Machine-learning estimates, not calculations

With ML-predicted HSE06, we obtain for a nearest-neighbor P_In–As_O pair in InGaZnO4 (space group P2/m, monoclinic) (alloy in an ordered configuration) an E_b for (As_O-P_In)^7+ from As_O^5+ + P_In^2+ (positive if bound) of -1.11 eV.
Calculations on a nearest-neighbor Mn_i–In_Zn pair in ZnO with ML-predicted HSE06 yield an E_b for (In_Zn-Mn_i)^3+ from In_Zn^1+ + Mn_i^2+ (positive if bound) of -1.09 eV.
With ML-estimated r2SCAN, we obtain for Zr migration by the vacancy mechanism in GaN (space group P63mc) (wurtzite, on Ga's site, paired with a vacancy of Ga, charge -2) a migration barrier of 2.43 eV.
Calculations on Sr on Si's site next to interstitial Na in alpha-quartz SiO2 (space group P3221) with surrogate HSE06 yield an E_b for neutral pair from neutral constituents (positive if bound) of 6.94 eV.
With estimated r2SCAN, we obtain for interstitial Ru diffusion in 4H-SiC (space group P6_3mc, hexagonal) (triply positive) a migration barrier of 2.87 eV.
With ML-estimated HSE06, we obtain for In migration by the interstitial mechanism in ZnTe (space group F-43m) (zinc-blende, charge +3) a migration barrier of 1.26 eV.
With ML-HSE06, we obtain for a nearest-neighbor Ti_La–C_O pair in A-La2O3 an E_b for (C_O-Ti_La)^0 from C_O^1- + Ti_La^1+ (positive if bound) of 1.07 eV.
With ML-r2SCAN, we obtain for interstitial Au diffusion in GaP (singly positive) a migration barrier of 0.55 eV.
Calculations on a nearest-neighbor Ga_W–Ga_W pair in 2H-WSe2 with estimated HSE06 (remark: shallow levels aren't counted) yield a (2-/3-) triple acceptor level above the valence band of 1.24 eV.
With surrogate HSE06, we obtain for a nearest-neighbor Cl_i–N_O pair in bixbyite Y2O3 (remark: shallow levels aren't counted) a (1-/2-) double acceptor level below the conduction band of 2.51 eV.
With surrogate HSE06, we obtain for Na on Cu's site next to interstitial Be in Cu2O (space group Pn-3m) (remark: shallow levels aren't counted) a (1+/0) donor level above the valence band of 1.49 eV.
Calculations on migration of the W_Ga–V_Ga pair in GaSb (doubly positive) with ML-predicted r2SCAN yield a migration barrier of 1.87 eV.
With estimated HSE06, we obtain for a nearest-neighbor Sn_Hf–P_Hf pair in monoclinic HfO2 (space group P2_1/c, monoclinic) (remark: shallow levels aren't counted) a (3-/5-) transition level above the valence band of 5.42 eV.
With surrogate HSE06, we obtain for Be on Si's site next to Fe on Si's site in Si2N2O (space group Cmc21) an E_b for (Be_Si-Fe_Si)^3- from Be_Si^2- + Fe_Si^1- (positive if bound) of -1.18 eV.
Calculations on the complex formed by vanadium in an interstitial position and Hf replacing Be in wurtzite BeO (space group P6_3mc, hexagonal) with ML-predicted HSE06 yield an E_b for (Hf_Be-vanadium_i)^3- from Hf_Be^2- + vanadium_i^1- (positive if bound) of 2.25 eV.
Calculations on a nearest-neighbor Hf_i–Be_Si pair in zircon-type HfSiO4 with ML-predicted HSE06 yield an E_b for (Be_Si-Hf_i)^2- from Be_Si^2- + Hf_i^0 (positive if bound) of 0.92 eV.
With estimated HSE06, we obtain for a nearest-neighbor Y_Ti–Nb_Sr pair in tetragonal SrTiO3 an E_b for (Nb_Sr-Y_Ti)^1+ from Nb_Sr^2+ + Y_Ti^1- (positive if bound) of 0.19 eV.
Calculations on a nearest-neighbor W_Hf–Sr_Zr pair in ordered Hf0.5Zr0.5O2 (space group Pc, monoclinic) (alloy in an ordered configuration) with ML-HSE06 yield an E_b for neutral pair from neutral constituents (positive if bound) of 5.07 eV.
With ML-predicted HSE06, we obtain for a nearest-neighbor Sc_B–P_B pair in hexagonal BN an E_b for (P_B-Sc_B)^1- from P_B^1- + Sc_B^0 (positive if bound) of 1.26 eV.
Calculations on a nearest-neighbor F_i–S_O pair in beta-Ga2O3 (space group C2/m, monoclinic) with ML-HSE06 yield an E_b for neutral pair from neutral constituents (positive if bound) of 0.83 eV.
With estimated HSE06, we obtain for a nearest-neighbor Cu_i–N_Si pair in Si an E_b for neutral pair from neutral constituents (positive if bound) of 1.62 eV.
Calculations on a nearest-neighbor Hf_Al–Fe_Al pair in AlN with ML-HSE06 yield an E_b for (Fe_Al-Hf_Al)^2- from Fe_Al^1- + Hf_Al^1- (positive if bound) of 0.57 eV.
Calculations on a nearest-neighbor Zn_Ga–Ti_Ga pair in GaAs with ML-predicted HSE06 yield an E_b for (Ti_Ga-Zn_Ga)^1- from Ti_Ga^0 + Zn_Ga^1- (positive if bound) of 0.04 eV.
Calculations on a nearest-neighbor Na_i–Zr_Al pair in sapphire (Al2O3) with ML-predicted HSE06 yield an E_b for neutral pair from neutral constituents (positive if bound) of 1.89 eV.
With estimated r2SCAN, we obtain for interstitial Sr diffusion in InP (doubly positive) a migration barrier of 1.36 eV.
Calculations on a nearest-neighbor Ni_i–F_As pair in CuAu-I ordered In0.5Ga0.5As (alloy in an ordered configuration) with ML-HSE06 yield an E_b for E_F at midgap (positive if bound) of 0.39 eV.
Calculations on a nearest-neighbor Li_i–Nb_Zr pair in monoclinic ZrO2 with estimated HSE06 (remark: shallow levels aren't counted) yield a (2+/1+) double donor level above the valence band of 3.57 eV.
With estimated HSE06, we obtain for a nearest-neighbor Cu_i–Sc_Si pair in zinc-blende Si0.5Ge0.5 (alloy in an ordered configuration) an E_b for neutral pair from neutral constituents (positive if bound) of 1.68 eV.
With estimated HSE06, we obtain for a nearest-neighbor Sb_Ge–Mn_Ge pair in Ge an E_b for (Mn_Ge-Sb_Ge)^1+ from Mn_Ge^0 + Sb_Ge^1+ (positive if bound) of 0.32 eV.
Calculations on a nearest-neighbor Co_i–S_C pair in diamond (C) with ML-HSE06 yield an E_b for (S_C-Co_i)^2+ from S_C^1+ + Co_i^1+ (positive if bound) of -0.87 eV.
Calculations on interstitial S diffusion in garnet Y3Al5O12 (space group Ia-3d, cubic) (net charge 0) with ML-estimated HSE06 yield a migration barrier of 0.92 eV.
With ML-predicted r2SCAN, we obtain for interstitial F diffusion in CdTe (singly negative) a migration barrier of 0.92 eV.